Machine-learning estimates, not calculations

compound  symmetry  system  theory  result
4H-SiC  -  pair made of As substituting for Si and Se substituting for Si (AsSi–SeSi)  ML-predicted HSE  binding energy Eb (As_{Si}[+] + Se_{Si}[0] → (As_{Si}-Se_{Si})[+], positive means attraction) 0.22 eV
monoclinic HfO2  -  pair made of Re substituting for Hf and H in an interstitial position (Re_{Hf}–H_{i})  ML-HSE  binding energy Eb (Re_{Hf}[-] + H_{i}[-] → (Re_{Hf}-H_{i})[2-], positive means attraction) 0.25 eV
alpha-quartz SiO2  P3221  Ge on Si's site next to interstitial Cu  ML-predicted HSE  binding energy Eb (Fermi energy at the valence band edge, positive means attraction) 0.04 eV
bixbyite In2O3  -  pair made of Te substituting for O and N in an interstitial position (Te_{O}–N_{i})  ML-HSE  binding energy Eb (Te_{O}[0] + N_{i}[0] → (Te_{O}-N_{i})[0], positive means attraction) 0.08 eV
diamond-cubic Ge  -  pair made of a substitutional Ga atom and a substitutional K atom (GaGe–KGe)  ML-HSE  binding energy Eb (Ga_{Ge}[-] + K_{Ge}[-] → (Ga_{Ge}-K_{Ge})[2-], positive means attraction) 0.32 eV
InGaZnO4  P2/m  Al on Ga's site next to In on O's site, an ordered alloy  surrogate HSE  binding energy Eb (neutral defects, positive means attraction) 0.17 eV
ordered Hf0.5Zr0.5O2  Pc, No. 7  pair made of Ag substituting for Hf and Ta substituting for Hf (AgHf–TaHf), an ordered alloy  estimated HSE  binding energy Eb (neutral defects, positive means attraction) 4.17 eV
β-Ga2O3  -  pair made of S substituting for O and Sc substituting for Ga (SO–ScGa)  ML-HSE  binding energy Eb (S_{O}[2+] + Sc_{Ga}[0] → (S_{O}-Sc_{Ga})[2+], positive means attraction) -0.12 eV
zinc-blende Si0.5Ge0.5  -  pair made of F substituting for Si and O substituting for Ge (FSi–OGe), an ordered alloy  ML-HSE  binding energy Eb (F_{Si}[+] + O_{Ge}[0] → (F_{Si}-O_{Ge})[+], positive means attraction) 2.74 eV
wurtzite AlN  P63mc  Cl on N's site next to Se on N's site  estimated HSE  binding energy Eb (Cl_{N}[2+] + Se_{N}[+] → (Cl_{N}-Se_{N})[3+], positive means attraction) -0.88 eV
α-Al2O3  R-3c, No. 167  pair made of Sn substituting for Al and Y substituting for Al (SnAl–YAl)  ML-predicted HSE  binding energy Eb (neutral defects, positive means attraction) 0.13 eV
ZB GaAs  -  pair made of B substituting for Ga and F substituting for As (BGa–FAs)  ML-predicted HSE  binding energy Eb (neutral defects, positive means attraction) 0.47 eV
HfSiO4  I41/amd  Cu on Hf's site next to Mg on Hf's site  ML-estimated HSE  binding energy Eb (neutral defects, positive means attraction) 0.99 eV
monoclinic ZrO2  P2_1/c, No. 14  pair made of Cd substituting for Zr and an O self-interstitial (Cd_{Zr}–O_{i})  surrogate HSE  binding energy Eb (Cd_{Zr}[0] + O_{i}[+] → (Cd_{Zr}-O_{i})[+], positive means attraction) 1.13 eV
BN  F-43m, No. 216  pair made of S substituting for N and Ni in an interstitial position (S_{N}–Ni_{i})  estimated HSE  binding energy Eb (S_{N}[+] + Ni_{i}[2-] → (S_{N}-Ni_{i})[-], positive means attraction) 2.36 eV
rutile TiO2  -  pair made of Ga substituting for Ti and Mn substituting for Ti (GaTi–MnTi)  ML-predicted HSE  binding energy Eb (neutral defects, positive means attraction) 0.66 eV
ZrSiO4  I41/amd  F on O's site next to Sc on Si's site  ML-estimated HSE  binding energy Eb (F_{O}[+] + Sc_{Si}[0] → (F_{O}-Sc_{Si})[+], positive means attraction) 0.75 eV
diamond cubic Si  Fd-3m, No. 227  pair made of Be in an interstitial position and Mn in an interstitial position (Be_{i}–Mn_{i})  ML-HSE  binding energy Eb (Fermi energy at the valence band edge, positive means attraction) -0.2 eV
2H-MoS2  P6_3/mmc, No. 194  pair made of O substituting for S and Se substituting for S (OS–SeS)  surrogate HSE  binding energy Eb (Fermi energy at the conduction band edge, positive means attraction) 0.01 eV
hexagonal La2O3  P-3m1, No. 164  pair made of As substituting for O and Mg substituting for La (AsO–MgLa)  surrogate HSE  binding energy Eb (As_{O}[-] + Mg_{La}[-] → (As_{O}-Mg_{La})[2-], positive means attraction) 0.52 eV
cubic Y2O3  Ia-3  Cd on Y's site next to Fe on Y's site  surrogate HSE  binding energy Eb (Cd_{Y}[0] + Fe_{Y}[+] → (Cd_{Y}-Fe_{Y})[+], positive means attraction) 0.61 eV